Estimates, from a fitted model

For each compound: ML-estimated band gap energy [electron-volts]; ML-estimated compression modulus [gigapascals]; ML-estimated static dielectric constant; ML-estimated thermal conductivity [W/m·K]
ZnCu₂Si₀.₆₄Sn₀.₃₆S₄ = 2.24 84 9.2 1.9
Cs₂KAsBr₆ = 2.53 13.6 9.7 0.35
Ca3GaAs3 = 1.11 51 16.2 1.8
K₂Zn(SiSe₃)₂ = 2.89 21.1 8.2 0.9
strontium manganese nitride Sr₅Mn₄N₁₃ = 0.91 83 15.5 3.9
Ga₂Mo₀.₉₅W₀.₀₅Se₂O₁₀ = 3.49 47.7 15.4 1.7
MnAs₀.₂Sb₁.₈Se₄ [No. 12] = 0.65 29.4 38.2 1.0
Ca2NiMoO6 = 1.96 148 18.6 2.7
Dy₅MnIO₁₁ = 2.60 143 15.7 1.5
Cs₂Nb₀.₇Ta₀.₃Li₂Se₄ = 2.19 16.3 7.9 0.70
Cu0.05Mo0.95Se2 = 1.41 47.0 13.9 21
titanium cobalt nickel oxide TiCo₀.₆₆Ni₀.₃₄O₃ = 2.22 179 20.0 3.2
CoTb₂(SO)₂ = 1.76 101 17.7 2.5
hafnium zinc nitride HfZnN₂ = 2.69 187 32.4 6.9
Ta₀.₂Nb₀.₈S₂Br₂ = 1.56 21.6 7.8 1.4
CsSnCl₂.₀₈Br₀.₉₂ = 2.40 20.1 28.8 0.66